# Approximate values from a learned model (not calculations)

When orthorhombic NiRh₂O₄ (space group Imma, no. 74) is calculated with ML-r²SCAN+U and HSE06, the electronic permittivity is 6.66.

When the IrO₂(110)/1L-SnS contact is calculated with ML-r²SCAN+rVV10, the unrelaxed work of separation is 2.58 J/m².

We ran ML-r²SCAN+rVV10 on a-Hf₀.₄₆Al₀.₄₂Si₀.₁₂Ox (remark: a learned potential made the glass) and found that its Young's modulus is 141 GPa.

When monoclinic SrMnN₂ (space group P2₁/c, no. 14) is calculated with ML-DFT (r2SCAN), the bulk modulus is 80 GPa.